# Properties predicted by machine learning (not calculations)

ML-r2SCAN meta-GGA predicts that K₂Cu₂HfTe₄ in P4₂/mcm, #132 has a shear modulus of 12.8 GPa.

ML-r²SCAN+rVV10 with HSE06 band edges predicts that the F4̄3m ZnS(110)/C2/c LaNbO₄(221̄) interface has a valence band lineup (ZnS measured from LaNbO₄) of 1.85 eV.

ML-r²SCAN+rVV10 gives BaPb₅Br₁₂ in C2/m, #12 a formation enthalpy of -1.24 eV per atom.

an ML model of a learned potential gives amorphous Si₂₉.₁La₅.₁O₆₅.₈ a density ρ of 2.80 g/cm^3.

ML-r²SCAN+rVV10 with HSE06 band edges predicts that the P6₃/mmc Ti₂AlN(0001)/P6₃/mmc Sc₂O₂S(0001) interface (remark: this method failed a lab check) has an n-type Schottky barrier of 0.47 eV.

ML-r2SCAN meta-GGA predicts that amorphous germanium-antimony-selenium (24 at.% Ge, 7 at.% Sb and 69 at.% Se) (remark: a learned potential made the glass) has a static relative permittivity of 9.6.

ML-r2SCAN meta-GGA gives Co3Ga4 in C2/m a formation enthalpy of -0.13 eV per atom.

ML-r²SCAN with HSE06 band edges predicts that NbCrN on top of GaSb(110) (remark: this method failed a lab check) has an n-type Schottky barrier of 0.33 eV.

ML-r2SCAN meta-GGA predicts that MgPoF6 in R-3 has an electron effective mass m* of 1.61 m_0.

ML-r²SCAN with HSE06's shift predicts that amorphous Y₁₈.₆Hf₁₇.₉O₆₃.₆ (remark: a learned potential made the glass; this method failed a lab check) has a predicted E_g (Tauc) of 5.49 eV.

ML-HSE06 hybrid DFT predicts that the point defect Y_Ti in Y₂TiS₅ in Pnma, #62 (remark: further charges may be stable) has an ε(0/+1) − E_v of 0.08 eV.

ML-r2SCAN meta-GGA gives amorphous germanium-arsenic-tellurium-selenium (33 at.% Ge, 21 at.% As, 24 at.% Te and 22 at.% Se) (remark: a learned potential made the glass) a static relative permittivity of 17.9.

ML-DFT (PBEsol) gives Pa₅Ta₁₀Mn₃Al₆In₁₂ in Cmmm, #65 an electrical resistivity at 300 K of 89 μΩ cm.

ML-r²SCAN+rVV10 predicts that Mg₅P₂Te₂ in P4̄m2, #115 has an electron effective mass m* of 0.34 m_0.

ML-r2SCAN meta-GGA gives a (100)-oriented surface of Zr₃TiC₄ in Pm3̄m, #221 a meta-GGA (r2SCAN) adsorption energy for *H of -0.76 eV.

ML-HSE06 hybrid DFT predicts that Cs2Pt(IO3)6 in R-3 has a predicted electronic band gap of 3.86 eV.

ML-HSE06 hybrid DFT gives Cs₂Li₃VO₄ in Ibam, #72 a predicted electronic band gap of 3.03 eV.

ML-r2SCAN meta-GGA gives amorphous As7Se58Te35 (remark: a learned potential made the glass) a static relative permittivity of 19.9.

ML-HSE06 hybrid DFT predicts that Rb₂KOsSe₅ in Immm, #71 has a predicted electronic band gap of 0.73 eV.

ML-r2SCAN meta-GGA gives Ru3Ag on amorphous SiO2 (remark: a learned potential made the glass; this method failed a lab check) an effective work function (EWF) of 4.00 eV.

ML-r2SCAN meta-GGA predicts that the neutral point defect V_Zn in Pd₁₂Fe₆Zn in Im3̄, #204 (Zn-rich) has a defect formation enthalpy ΔH_f of 2.05 eV.

ML-r²SCAN+rVV10 predicts that amorphous Zn63Al26Ga11 oxide (remark: a learned potential made the glass) has a formation energy relative to the pure elements of -2.09 eV per atom.

ML-r2SCAN meta-GGA gives the interface between crystalline NbTaN₂ and HfSiO₄, with 4.5 O/nm² at the interface (remark: a learned potential made the glass) a work of separation W_sep without relaxation of 3.11 J m-2.

ML-r²SCAN+rVV10 gives amorphous silicon-tellurium-selenium-sulfur (33 at.% Si, 17 at.% Te, 47 at.% Se and 3 at.% S) (remark: a learned potential made the glass) a tensile modulus of 13.5 GPa.

ML-PBE0 gives Na₂Sr₂ZnBr₈ in Cmcm, #63 a formation enthalpy of -1.79 eV per atom.

ML-r2SCAN meta-GGA predicts that SrPt₂ZnIn in I4̄m2, #119 has a predicted electronic band gap of 0.00 eV.

an ML model of the study of a defect (r²SCAN, against HSE06's band edges) gives the point defect Liᵢ in Zn₄In₂AsPTe₄ in Pmm2, #25 (remark: further charges may be stable) a defect formation energy E_f (E_F at midgap, most favorable chemical potentials) of 0.47 eV.

ML-r²SCAN+rVV10 with HSE06 band edges gives the P6/mmm HfB₂(101̄1)/C222₁ Y₃TaO₇(010) interface (remark: this method failed a lab check) an n-type Schottky barrier of 1.51 eV.

ML-r²SCAN with HSE06's shift predicts that amorphous Al₁₂Hf₈.₉Si₇.₂Nb₆.₂O₆₅.₇ (remark: a learned potential made the glass; this method failed a lab check) has a predicted E_g (Tauc) of 4.54 eV.

ML-HSE06 with spin–orbit coupling gives the junction between GaAs₁₋ₓSbₓ (x = 0.75) and InAs₁₋ₓPₓ (x = 0.5625), pseudomorphic on InP(001) (remark: this method failed a lab check) a conduction band lineup (InAs₀.₄₃₇₅P₀.₅₆₂₅ measured from GaAs₀.₂₅Sb₀.₇₅) of -0.52 eV.

ML-r²SCAN+rVV10 with HSE06 band edges predicts that Pm-3m LuPd(100) on R-3c AlF3(10-11), fit 2 (remark: this method failed a lab check) has an n-type Schottky barrier of 2.58 eV.

ML-r2SCAN meta-GGA gives Rb₄Y₃Al₄BO₁₄ in P1̄, #2 a static dielectric constant of 9.5.